Calculated results with some random noise added

| crystal | space group | system | functional | remark | result |
|---|---|---|---|---|---|
| HfZrO4 | Pc | complex of strontium substituting for hafnium and tungsten in place of one hafnium atom, an ordered alloy | approximate HSE06 | the host may rearrange around Sr_Hf–W_Hf(+3); the host may rearrange around Sr_Hf(+1) | charge-conserving binding energy for Sr_Hf(+1) + W_Hf(+2) → Sr_Hf–W_Hf(+3) 0.11 eV |
| diamond cubic Si | Fd-3m | Sn atom occupying a Si site beside Au in place of one Si atom | approximate HSE06 | - | neutral complex dissociation energy 0.78 eV |
| hexagonal La2O3 | - | substitutional N on the O sublattice | approximate HSE06 | the host may rearrange around N_O(+7); N_O(+7) may not be converged; the host may rearrange around N_O(+5); N_O(+5) may not be converged | thermodynamic charge transition level (+7/+5) from the valence band 0.94 eV |
| monoclinic ZrO2 | P21/c | first-neighbour pair formed by Mg at a site normally held by Zr and a single Sc atom replacing Zr | approximate HSE06 | the host may rearrange around Mg_Zr–Sc_Zr(0) | 0/-1 ionization level above the VBM 1.18 eV |
| beta-Ga2O3 | - | F on the O site beside Ca at a Ga site | approximate HSE06 | - | binding energy (positive if they attract) (Ca_Ga(0) + F_O(+1) → Ca_Ga–F_O(+1)) 0.81 eV |
| zinc-blende ZnTe | - | mobile interstitial Ca in charge state +2 | approximate HSE06 | - | migration barrier (in all three dimensions) 2.11 eV |
| InGaZnO4 | P2/m | substitutional Li on the Zn sublattice next to N on the O site, an ordered alloy | approximate HSE06 | the host may rearrange around Li_Zn–N_O(+6); Li_Zn–N_O(+6) may not be converged; N_O(+5) may not be converged | binding energy evaluated at the valence band's top 1.22 eV |
| 4H-SiC | - | O at a site normally held by C next to a single O interstitial | approximate HSE06 | - | binding energy with the Fermi level at mid-gap 3.16 eV |
| rutile SnO2 | - | interstitial Cu atoms [+2], unpaired electrons: 1 | approximate r2SCAN | - | diffusion barrier (along [0 0 1]) 0.06 eV |
| wurtzite GaN | - | magnesium replacing a gallium atom next to phosphorus substituting for nitrogen | approximate HSE06 | Mg_Ga–P_N(+5) may not be converged; Mg_Ga–P_N can rearrange into a lower defect | binding energy (positive if they attract) (Mg_Ga(0) + P_N(+1) + 4 h⁺ → Mg_Ga–P_N(+5)) 3.52 eV |
| quartz-type GeO2 | - | complex of F at an O site and a Ge vacancy | approximate HSE06 | F_O–v_Ge(-3) may not be converged; F_O–v_Ge can rearrange into a lower defect | energy of the -1/-3 transition above the valence band top 4.2 eV |
| wurtzite ZnO | - | Si at a site normally held by Zn with F at a site normally held by O as its nearest neighbour | approximate HSE06 | F_O–Si_Zn(+1) has rearranged away from the named sites; at or just beyond a band edge in HSE06 | +3/+1 level relative to the VBM 2.96 eV |
| α-Al2O3 | R-3c | substitutional Be on the Al sublattice | approximate HSE06 | - | ε(+1/0) above the valence band maximum 0.68 eV |
| beta-Si3N4 | P63/m | C on the N sublattice and one C atom in place of a host N atom on neighbouring sites | approximate HSE06 | - | transition level above valence band (0/-2) 3.37 eV |
| In2O3 | Ia-3 | Mg_int in the +2 charge state, bixbyite | approximate HSE06 | - | rate-limiting migration barrier (in all three dimensions) 1 eV |
| zinc-blende SiGe | - | Ga_Si-F_i complex, an ordered alloy | approximate HSE06 | Ga_Si–F_i can rearrange into a lower defect; F_i can rearrange into a lower defect | reaction energy gain for Ga_Si(-1) + F_i(-1) → Ga_Si–F_i(-2) -0.61 eV |
| low quartz (SiO2) | - | single Sn atom replacing Si next to one B atom in place of a host Si atom | approximate HSE06 | - | complex binding energy, B_Si(0) + Sn_Si(0) → B_Si–Sn_Si(0) 0.82 eV |
| GaP | - | Ta(i) in the +2 charge state, zinc-blende, unpaired electrons: 3 | approximate r2SCAN | If the spin changes on the way, to 1 unpaired electrons, the barrier in r2SCAN could be as low as 1.89 eV; If the spin changes on the way, to 1 unpaired electrons, the barrier in HSE06 could be as low as 2.06 eV | rate-limiting migration barrier (in all three dimensions) 1.68 eV |
| monoclinic HfO2 | - | complex of Si at a site normally held by Hf and Sc at a site normally held by Hf at nearest-neighbour separation | approximate HSE06 | - | pair binding energy at total charge -2 0.39 eV |
| wurtzite AlN | P63mc | interstitial H beside Hf on the Al site | approximate HSE06 | at or just beyond a band edge in HSE06 | thermodynamic -1/-2 level above the valence band 5.66 eV |
| hafnon, HfSiO4 | - | nearest-neighbour configuration of the Y_Hf substitutional defect and B on the Si sublattice | approximate HSE06 | - | binding energy (positive if they attract) (Fermi level at mid-gap) -0.24 eV |
| rhombohedral LaAlO3 | R-3c | F on the O sublattice paired with one Mg atom in place of a host Al atom at nearest-neighbour distance | approximate HSE06 | - | transition level for +1/0 relative to the VBM 0.15 eV |
| germanium | - | one S atom in place of a host Ge atom and an extra O atom between lattice sites on neighbouring sites | approximate HSE06 | at or just beyond a band edge in HSE06 | ε(0/-1) above the valence band maximum 0.66 eV |
| c-BN | - | C_B-V_N complex | approximate HSE06 | C_B–v_N can rearrange into a lower defect | position of the +2/+1 level above the VBM 3.51 eV |
| Y2O3 | Ia-3 | migration of interstitial palladium, bixbyite, charge +2, unpaired electrons: 2 | approximate HSE06 | If the spin changes on the way, to 0 unpaired electrons, the barrier in r2SCAN could be as low as 1.27 eV; If the spin changes on the way, to 0 unpaired electrons, the barrier in HSE06 could be as low as 1.28 eV | energy barrier for diffusion (excluding formation) (in all three dimensions) 1.76 eV |
| GaAs | - | Zn_int in the +2 charge state, zinc-blende | approximate HSE06 | - | migration barrier (in all three dimensions) 0.55 eV |
| zinc-blende CdTe | F-43m | nearest-neighbor pair of a Te vacancy and a Cd vacancy | approximate HSE06 | - | binding energy of the pair in charge state 0 1.97 eV |
| SrTiO3 | I4/mcm | migration of interstitial Pd, tetragonal, charge +2 | approximate HSE06 | - | migration barrier (in all three dimensions) 3.1 eV |
| Al | - | substitutional Zn on the Al sublattice diffusing with a Al vacancy, fcc | approximate r2SCAN | - | rate-limiting migration barrier (in all three dimensions) 0.72 eV |
| YOF | R-3m | migration of interstitial zirconium, rhombohedral, charge +2, unpaired electrons: 2 | approximate r2SCAN | In r2SCAN the search met a form with two or more host atoms on other elements' sites, 4.4 eV under the path's top; If the spin changes on the way, to 0 unpaired electrons, the barrier in r2SCAN could be as low as 4.44 eV; If the spin changes on the way, to 0 unpaired electrons, the barrier in HSE06 could be as low as 4.43 eV | rate-limiting migration barrier (within the (0 0 1) plane) 4.39 eV |
| tungstenite (WS2) | P63/mmc | nearest-neighbour configuration of the N_S substitutional defect and O occupying one S site | approximate HSE06 | - | stabilization energy of the pair in N_S(-1) + O_S(0) → N_S–O_S(-1) -0.16 eV |
| BeO | P63mc | migration of interstitial F, wurtzite, charge -1 | approximate r2SCAN | - | migration barrier (within the (0 0 1) plane) 0.45 eV |